Machine-learning estimates, not calculations

Formula, Theory, Remark, Result
P-6m2 WC(10-11) on I4/mcm Fe2B(101), surrogate r2SCAN+rVV10, -, ideal work of separation (W_sep) 4.2 J m⁻²
Pm-3n Nb3Sn(100) on I4/mmm In(110), surrogate r2SCAN+rVV10, -, ideal work of separation (W_sep) 2.5 J m⁻²
monoclinic tungsten trioxide-structured WO3(010)/W(110) interface, surrogate r2SCAN+rVV10, this method failed a lab check: a work of adhesion's change between two substrates, separation work 1.9 J m⁻²
C2/m TaTe2(20-1) on I4/mcm Mo5Si3(100), surrogate r2SCAN+rVV10, -, ideal work of separation (W_sep) 1.4 J m⁻²
P-3m1 Ag2F(10-10) on P42/mnm TaO2(100), surrogate r2SCAN+rVV10, -, ideal work of separation (W_sep) 1.4 J m⁻²
Pnma SrY2O4(001) on P63/mmc CaIn2P2(0001), surrogate r2SCAN+rVV10, -, ideal work of separation (W_sep) 1.2 J m⁻²
P-3m1 PdTe2(0001) on P63/mmc Hf(10-10), surrogate r2SCAN+rVV10, -, ideal work of separation (W_sep) 2.7 J m⁻²
Pm-3m ScAl3(100) on Pm-3m AuZn(110), surrogate r2SCAN+rVV10, -, ideal work of separation (W_sep) 2.5 J m⁻²
film of rock-salt MgO(100) on orthorhombic Al4CO4(010), surrogate r2SCAN+rVV10, -, ideal work of separation (W_sep) 0.7 J m⁻²
Pt3Sn(111) on Al2O3(01−12) (corundum structure), surrogate r2SCAN+rVV10, this method failed a lab check: a work of adhesion's change between two substrates, separation work 1.1 J m⁻²
film of cubic Laves phase HfMo2(110) on monoclinic HfSe3(001), surrogate r2SCAN+rVV10, this method failed a lab check: work of separation, ideal work of separation (W_sep) 2.4 J m⁻²
M′-fergusonite-structured YTaO4(010)/Ni(001) interface, surrogate r2SCAN+rVV10, this method failed a lab check: a work of adhesion's change between two substrates, separation work 1.1 J m⁻²
R-3 ZnPdF6(01-12) on Pnma La2TiO5(001), surrogate r2SCAN+rVV10, -, ideal work of separation (W_sep) 1.2 J m⁻²
I4/mcm CoSn2(110) on Fm-3m YB12(111), surrogate r2SCAN+rVV10, -, ideal work of separation (W_sep) 2.9 J m⁻²
Fm-3m Co(100) on I-42d SiO2(001), surrogate r2SCAN+rVV10, this method failed a lab check: work of separation, ideal work of separation (W_sep) 2.2 J m⁻²
film of cubic TbHg(100) on tetragonal TiH2(101), surrogate r2SCAN+rVV10, -, ideal work of separation (W_sep) 2.3 J m⁻²
δ-MoN-structured MoN(10−11)/V(110) interface, surrogate r2SCAN+rVV10, "this method has passed no lab check, and failed one on pairs that react", separation work 5.2 J m⁻²
film of NaCl-type NdS(100) on tetragonal TiSb2(110), surrogate r2SCAN+rVV10, -, ideal work of separation (W_sep) 1.3 J m⁻²
film of tetragonal FePt(001) on hexagonal Tc(10-10), surrogate r2SCAN+rVV10, -, ideal work of separation (W_sep) 5.4 J m⁻²
film of α-Pt2Si(112) on hexagonal AuSn(10-11), surrogate r2SCAN+rVV10, -, ideal work of separation (W_sep) 2 J m⁻²
film of orthorhombic AuSn4(001) on rhombohedral Bi4Se3(0001), surrogate r2SCAN+rVV10, -, ideal work of separation (W_sep) 0.5 J m⁻²
film of cubic CsAu(110) on cubic LuNiSb(110), surrogate r2SCAN+rVV10, -, ideal work of separation (W_sep) 1.3 J m⁻²
film of fcc Au(111) on tetragonal SrAu2O4(110), surrogate r2SCAN+rVV10, this method failed a lab check: work of separation, ideal work of separation (W_sep) 1.5 J m⁻²
film of hexagonal AuSn(0001) on α-CdP2(100), surrogate r2SCAN+rVV10, this method failed a lab check: work of separation, ideal work of separation (W_sep) 1.2 J m⁻²